{"compound": "monoclinic Ba₃Zr₂S₇", "space_group": "C2, No. 5", "method": "ML-r2SCAN+rVV10", "rigidity modulus [GPa]": 26.6}
{"compound": "monoclinic InAlSnO₄", "space_group": "Pc, No. 7", "system": "Mg substituting for Al (Mg_{Al})", "method": "ML-r2SCAN with HSE06 band edges", "remark": "further charges may be stable", "(0/-1) acceptor level above the valence band [eV]": 0.84}
{"compound": "amorphous Ni55Li24Mg21 oxide", "method": "ML-r2SCAN with HSE06's shift", "remark": "a learned potential made the glass; this method failed a lab check", "predicted optical band gap (Tauc) [eV]": 3.94}
{"compound": "orthorhombic Mg₁₂GaBi₇Sb₂", "space_group": "Fmm2, No. 42", "method": "ML-r2SCAN meta-GGA", "r2SCAN high-frequency relative permittivity": 13.5}
{"compound": "AuGa/H-terminated diamond(110) Schottky junction", "method": "ML-r2SCAN with HSE06 band edges", "remark": "this method failed a lab check", "ΦBn [eV]": 4.91}
{"compound": "tetragonal YPO₄", "space_group": "I4₁/amd, No. 141", "system": "In substituting for Y (In_{Y}), at the allowed chemical potentials that minimize its formation energy", "method": "ML-r2SCAN with HSE06 band edges", "remark": "further charges may be stable", "formation energy with the Fermi level at midgap [eV]": 0.28}
{"compound": "PuSCl2", "space_group": "Immm", "method": "ML-HSE06 hybrid DFT", "predicted electronic band gap [eV]": 1.38}
{"compound": "hexagonal LiAlMo₂Si₃N₈", "space_group": "P6₃/mmc, No. 194", "method": "ML-r2SCAN meta-GGA", "B0 [GPa]": 141}
{"compound": "orthorhombic Sc₆RhAu₅", "space_group": "Cmmm, No. 65", "method": "ML-r2SCAN meta-GGA", "B0 [GPa]": 120}
{"compound": "NiAl(110) on Ta2O5(110) (B-type pentoxide structure)", "method": "ML-r2SCAN+rVV10", "remark": "this method failed a lab check", "interfacial work of separation [J m⁻²]": 1.03}
{"compound": "tetragonal La₈Zn₁₇Cr₁₄", "space_group": "I4cm, No. 108", "method": "ML-r2SCAN meta-GGA", "rigidity modulus [GPa]": 37.6}
{"compound": "amorphous Sr54Sb38Sc8 oxide", "method": "ML-r2SCAN meta-GGA", "remark": "a learned potential made the glass", "energy of formation per atom [eV atom⁻¹]": -2.65}
{"compound": "(201) cubic RhCu₂ surface", "space_group": "Pa3̄, No. 205", "method": "ML-DFT (PBEsol)", "surface formation energy [J m⁻²]": 2.09}
{"compound": "orthorhombic ScGaHfO₅", "space_group": "Cmc2₁, No. 36", "system": "Pd substituting for Hf (Pd_{Hf})", "method": "ML-r2SCAN with HSE06 band edges", "remark": "further charges may be stable", "(+1/0) donor level above the valence band [eV]": 1.16}
{"compound": "tetragonal FrBa₂Cr₂F₁₁", "space_group": "I4/mmm, No. 139", "method": "ML-r2SCAN+U", "average electron effective mass [m_e]": 4.9}
{"compound": "Ag(100)/1L ZrSe₂", "method": "ML-r2SCAN+rVV10", "work of adhesion W_adh for rigid separation [J m⁻²]": 0.85}